Rough figures, taken from calculations and perturbed at random

N in place of one O atom paired with a H_i interstitial in monoclinic HfO2 (space group P21/c) was studied in approximate HSE06 (remark: the host may rearrange around N_O–H_i(+6); N_O–H_i(+6) may not be converged; N_O(+5) may not be converged), where its charge-conserving binding energy for N_O(+5) + H_i(+1) → N_O–H_i(+6) equals -0.78 eV.
A vacant O site next to N substituting for O in hafnon (HfSiO4) was studied in approximate HSE06, where its charge-conserving binding energy for N_O(-1) + v_O(0) → N_O–v_O(-1) equals 0.1 eV.